A fitted model's guesses (not simulated directly)

We ran ML-DD-r2SCANH with spin-orbit coupling on Cs5AsSe4Cl2 (Amm2) and found that its predicted band gap is 3.90 eV.
We ran ML-r2SCAN+rVV10 with HSE06 band edges on Li replacing Ca (Li_Ca) in orthorhombic CaCd2S3 (No. 44) (at the allowed chemical potentials that minimize its formation energy) (remark: further charges may be stable) and found that its formation energy with Fermi level in mid gap is 0.33 eV.
When the (10-10) surface of Hf30BeIn4CBi18 (P-31m) is calculated with ML-DFT (r2SCAN), the surface energy is 0.86 J/m2.
When the interface between HfC and Si (001) is calculated with ML-r2SCAN with HSE06 band edges (remark: this method failed a lab check), the electron barrier is 0.33 eV.
When a-Ge58Te42 is calculated with ML-DFT (r2SCAN) (remark: a learned potential made the glass), the static dielectric constant is 29.3.
When tetragonal Sn4YS5 (No. 139) is calculated with ML-DFT (r2SCAN), the bulk modulus is 58 GPa.
We ran ML-RPBE on the orthorhombic Rh2MgTe (0 1 0) surface (No. 31) and found that its adsorption energy of H by RPBE is -0.48 eV.
When monoclinic Mn3O2(BO3) (No. 14) is calculated with ML-DFT (r2SCAN), the shear modulus is 53 GPa.
We ran ML-r2SCANh on tetragonal Mg2SnGeP4 (No. 82) and found that its electronic permittivity is 7.86.
When a-Al0.53B0.28Si0.19O1.32N0.18 is calculated with ML-DFT (r2SCAN) (remark: a learned potential made the glass), the static dielectric constant is 6.47.
When a-As62Te38 is calculated with ML-hybrid DFT (HSE06) (remark: a learned potential made the glass), the predicted gap without tail states is 1.39 eV.
We ran ML-DFT (r2SCAN) on a dilute Co solute in Pt (Fm-3m) and found that its heat of solution from its element is -0.65 eV.
When monoclinic Ba2Ho7Zn17Ag6 (No. 6) is calculated with ML-DFT (r2SCAN), the plasma frequency is 2.75 eV.
When tetragonal Ti3Mn2ZnCu3Se12 (No. 123) is calculated with ML-DFT (r2SCAN), the plasma frequency is 1.68 eV.
When KTa0.5Sb0.5O3/Ba0.5Pb0.5TiO3 on SrTiO3(001) is calculated with an ML model of a dielectric-dependent hybrid+SOC (remark: this method failed a lab check), the hole barrier from the first layer into the second is -1.63 eV.
When the triclinic C24H32GaN4O6 (0 1 1) surface (No. 2) is calculated with ML-r2SCAN+rVV10, the surface energy is 0.14 J/m2.